* Na₆MnF₁₂ in P1̄: ML-r2SCAN+U effective mass (holes) 16.1 m_0
* HgBe₄Se₅ in I4̄m2, (1110) facet: ML-BEEF-vdW, on RPBE's structures adsorption energy ΔE_ads of CO calculated with the BEEF-vdW functional -0.67 eV